Rough figures, taken from calculations and perturbed at random

Calculations on substitutional Sn on the Hf site adjacent to substitutional Ta on the Hf site in monoclinic HfO2 with approximate HSE06 yield a binding energy (positive if they attract) (Sn_Hf(-2) + Ta_Hf(+1) → Sn_Hf–Ta_Hf(-1)) of 0.72 eV.